Estimates, from a fitted model

For each compound: ML-estimated band gap [eV]; ML-estimated bulk modulus [GPa]
GaTe0.96Cu0.04 | 1.4 32.4
Br3KNi | 2.6 19.5
La0.18Nd2.82Si2S8Br | 3.0 53
FOV | 1.8 127
Cu0.15Ag0.85Cl | 2.9 40.0
Ga1.53Mg0.47O3 | 5.2 160
CsO3P | 7.3 23.6
Nd3O7RbZn2 | 4.1 111
Br0.15Cs0.85Tb9Cd4S18 | 2.4 67
Nd1.8Tb0.2S3 | 2.4 82
BiTe0.9Pt0.1Cl | 0.68 29.9
Ag2BaPbSe4 | 1.1 36.7
BiIO8Se2 | 3.4 42.9
Li0.15Cu0.85O | 1.2 121
Mn1.76Cd0.24TeSe | 1.9 40.5
Bi2O11SiSr4W | 3.1 80
PbS0.34Se0.66 | 0.26 52
SrMg1.2Zn0.8P2 | 1.8 59
RbCuHfSe3 | 1.1 37.4
C3Cl5Mn | 4.4 14.5
Zr0.31Ti0.69S3 | 1.2 45.9
hexagonal Fe2O6ScTm (P63cm) | 1.8 173
K2PdBr0.01N2Cl1.99O4 | 2.5 16.0
Dy2MnNiO6 | 1.6 187
Sr0.3Ba5.7TlC2N7 | 2.1 50.1
Na2S6Si2Zn | 3.7 28.5
Se4Ga2Ni | 1.2 39.1
KRb(SbSe4)2 | 1.7 16.6
PbMo0.93W0.07O4 | 3.5 62
CoAs0.9P0.1S | 0.52 139
AgBa4Ga5Se12 | 2.1 38.6
Bi2O12Te3 | 2.7 100